29.9Nb2O5-54.5HfO2-15.6TiO2 glass (mol%) by ML-r2SCAN+rVV10 (remark: a learned potential made the glass) → Young's modulus E 103 GPa
Cs2MoPu3O12 (space group R-3m, #166) by ML-r²SCAN → electron effective mass 3.3 mₑ
NaPrAs2P2O12 (space group I4/mmm, #139) by ML-r²SCAN → hole mass 2.99 mₑ
Ca3Rh2Bi4 (space group C2/m, #12) by ML-r²SCAN → free-carrier plasma frequency 2.62 eV
ZrMo2O8 (space group P-31c), interstitial O, in the growth that favours it most by ML-r2SCAN with HSE06 band edges (remark: further charges may be stable) → midgap formation energy 2.37 eV
Zn7CdHgTe9 (0001) surface (space group P3, #143) by ML-r²SCAN → r2SCAN-calculated oxygen adsorption energy ΔE_O 1.76 eV
Ru3Pd on amorphous ZrO2 by ML-r²SCAN (remark: a learned potential made the glass; this method failed a lab check) → eWF 4.53 eV
S29Ga21Se50 glass by ML-r2SCAN+rVV10 (remark: a learned potential made the glass) → density (d) 3.85 g/cc
Cu3Ge (space group Pnma, #62), paired Ge-on-Cu and Cu-on-Ge antisites, charge: 0 by ML-r²SCAN → close anti-site pair energy 1.13 eV
Ca2Co3Ga (space group R3m), (0001) surface by ML-r²SCAN → WF 2.53 eV
AuNiSn (space group P3m1) by ML-r2SCAN, quasi-harmonic to first order → r2SCAN-calculated average linear thermal expansivity at T = 300 K 17.0 ppm/K
amorphous Fe76Co13B8Si3 by ML-r²SCAN (remark: a learned potential made the glass; the modulus is about 15% above a fully relaxed glass's) → Young's modulus E 155 GPa